Properties predicted by machine learning for real and hypothetical materials (not calculations)

ML-r2SCAN+rVV10 run on WSSe monolayer (S side down) supported on Fe (110) finished: unrelaxed work of adhesion = 1.40 J/m²
ML-r2SCAN+rVV10 run on MoSi2N4 monolayer supported on Mo (100) finished: unrelaxed work of adhesion = 1.06 J/m²
ML-r2SCAN+rVV10 run on monolayer ZrS2 on RhTe2 finished: unrelaxed work of adhesion = 0.28 J/m²
ML-r2SCAN+rVV10 run on PtS2 monolayer supported on Ti (10-11) finished: unrelaxed work of adhesion = 6.59 J/m²
ML-r2SCAN+rVV10 run on monolayer antimonene on Tl(0001) finished: unrelaxed work of adhesion = 0.49 J/m²
ML-r2SCAN+rVV10 run on ZrS3 monolayer supported on Pb (111) finished: unrelaxed work of adhesion = 0.42 J/m²
ML-r2SCAN+rVV10 run on GeSe monolayer supported on CoSi2 (111) finished: unrelaxed work of adhesion = 1.22 J/m²
ML-r2SCAN+rVV10 run on BiOI monolayer supported on Ti2CCl2 finished: unrelaxed work of adhesion = 0.23 J/m²